Output of a DFT surrogate for possibly hypothetical materials (not calculations):

## Cs2BaCaCl6 (space group P1)
ML-HSE06 results
estimated band gap: 6.5 eV